Surrogate-model predictions

[ML-predicted r²SCAN+rVV10] Rh(111)/Zr-terminated CaZrO3(010) interface (remark: this method failed a lab check: a work of adhesion's change between two substrates): work of separation = 1.7 J/m²
[ML-predicted r²SCAN+rVV10] I41/amd Mo2N(001) on P4/mbm Ta3B2(110): work of separation = 4.44 J/m²
[ML-predicted r²SCAN+rVV10] Pt2Ge3(100) grown on CoAl(111): work of separation = 4.23 J/m²
[ML-predicted r²SCAN+rVV10] CoSi2(111) grown on NbRh3(100): work of separation = 4.39 J/m²
[ML-predicted r²SCAN+rVV10] Nb2Se(001) grown on Co2FeAl(111): work of separation = 2.29 J/m²
[ML-predicted r²SCAN+rVV10] Be(0001) grown on AlB2(0001): work of separation = 2.86 J/m²
[ML-predicted r²SCAN+rVV10] R3c BiAlO3(11-20) on P42/mnm MgF2(100): work of separation = 1.66 J/m²
[ML-predicted r²SCAN+rVV10] I41md TaP(001) on Pm-3m ZrIr3(111): work of separation = 5.48 J/m²
[ML-predicted r²SCAN+rVV10] Cmcm Nb2B3(010) on P4/mmm Sr2Nb5O9(001): work of separation = 2.14 J/m²
[ML-predicted r²SCAN+rVV10] Sr(0001) grown on Rh(110): work of separation = 3.04 J/m²
[ML-predicted r²SCAN+rVV10] HgI2(001) grown on Ca4Sb2O(001): work of separation = 0.45 J/m²
[ML-predicted r²SCAN+rVV10] Zr5Ge3(0001) grown on Gd2BiO2(101): work of separation = 2.31 J/m²